# Predictions of a model fitted to DFT for real and hypothetical materials (not simulated directly)

When the a-Be2N2O7/1L-MoS2 insulator-semiconductor interface is calculated with ML-r²SCAN with hybrid band edges, after melting in r²SCAN (remark: this method failed a lab check), the electron barrier is 2.0 eV.

We ran ML-r²SCAN with hybrid band edges on the a-Hf0.9Ti0.1O2/InP insulator-semiconductor interface (remark: a learned potential made the glass; this method failed a lab check) and found that its electron barrier is 2.3 eV.

When the a-Ca2B2O5/4H-SiC insulator-semiconductor interface is calculated with ML-r²SCAN with hybrid band edges (remark: a learned potential made the glass; this method failed a lab check), the electron barrier is 1.0 eV.

When the a-La0.9Sr0.1O1.45/1L-WS2 insulator-semiconductor interface is calculated with ML-r²SCAN with hybrid band edges (remark: a learned potential made the glass; this method failed a lab check), the electron barrier is 3.4 eV.

We ran ML-r²SCAN with hybrid band edges on amorphous Si0.7As0.3O1.84N0.2 on GaN (remark: a learned potential made the glass; this method failed a lab check) and found that its electron barrier is 2.9 eV.

When the a-Ca2Ta2O7/4H-SiC insulator-semiconductor interface is calculated with ML-r²SCAN with hybrid band edges (remark: a learned potential made the glass; this method failed a lab check), the electron barrier is 0.3 eV.

When the a-Y0.8Mg0.2O1.4/SiGe insulator-semiconductor interface is calculated with ML-r²SCAN with hybrid band edges (remark: a learned potential made the glass; this method failed a lab check), the electron barrier is 2.0 eV.

When the a-Sm0.6Er0.4O1.5/4H-SiC insulator-semiconductor interface is calculated with ML-r²SCAN with hybrid band edges (remark: a learned potential made the glass; this method failed a lab check; 4f levels left out), the electron barrier is -0.3 eV.